Estimated by a model fitted to DFT

Task: estimate the ML-predicted r²SCAN+rVV10 result for a film of Pt2Ge3 (100) on GaGeTe (0001) (remark: this method failed a lab check: work of separation).
Answer: W_sep 0.69 J m⁻²

Q: What does ML-predicted r²SCAN+rVV10 give for a film of CuS2 (100) on polar orthorhombic ZrO2 (100) (remark: this method failed a lab check: work of separation)?
A: The W_sep is 0.41 J m⁻².

Q: What does ML-predicted r²SCAN+rVV10 give for a film of Ta2Si (101) on HfSi (001)?
A: The W_sep is 3.37 J m⁻².

Q: What does ML-predicted r²SCAN+rVV10 give for a film of Pd2Si (10-10) on GaS (0001) (remark: this method failed a lab check: work of separation)?
A: The W_sep is 0.75 J m⁻².

Task: estimate the ML-predicted r²SCAN+rVV10 result for a film of Ca2Al2O5 (010) on NdAlO3 (11-20).
Answer: W_sep 2.74 J m⁻²

Q: What does ML-predicted r²SCAN+rVV10 give for a film of TmAu (111) on TaRu (110)?
A: The W_sep is 3.27 J m⁻².

Q: What does ML-predicted r²SCAN+rVV10 give for a film of RuO2 (100) on cubic ZrO2 (110) (remark: this method failed a lab check: work of separation)?
A: The W_sep is 1.49 J m⁻².

Task: estimate the ML-predicted r²SCAN+rVV10 result for a film of Ta2GaC (0001) on RbDyO2 (0001) (remark: this method failed a lab check: work of separation).
Answer: W_sep 0.46 J m⁻²

Task: estimate the ML-predicted r²SCAN+rVV10 result for a film of hexagonal NbN (10-12) on InP (100) (remark: this method failed a lab check: work of separation).
Answer: W_sep 3.22 J m⁻²

Task: estimate the ML-predicted r²SCAN+rVV10 result for a film of RhSi (100) on Ca4P2O (001) (remark: this method failed a lab check: work of separation).
Answer: W_sep 2.07 J m⁻²

Task: estimate the ML-predicted r²SCAN+rVV10 result for Sn(100) on ScPO4(100) (zircon structure) (remark: this method failed a lab check: a work of adhesion's change between two substrates).
Answer: W_sep 0.4 J m⁻²

Q: What does ML-predicted r²SCAN+rVV10 give for a film of BaMg2P2 (0001) on Na3P (0001)?
A: The W_sep is 0.66 J m⁻².

Task: estimate the ML-predicted r²SCAN+rVV10 result for a film of TaO2 (100) on hexagonal CdSe (0001)A (remark: this method failed a lab check: work of separation).
Answer: W_sep 1.03 J m⁻²

Task: estimate the ML-predicted r²SCAN+rVV10 result for Fm-3m La(100) on P42/n Nb3Si(100).
Answer: W_sep 3.07 J m⁻²

Task: estimate the ML-predicted r²SCAN+rVV10 result for Pm-3m PdCu3(110) on P-6m2 LiPd(0001).
Answer: W_sep 2.77 J m⁻²

Task: estimate the ML-predicted r²SCAN+rVV10 result for a film of HfS2 (0001) on ZnCl2 (100).
Answer: W_sep 0.32 J m⁻²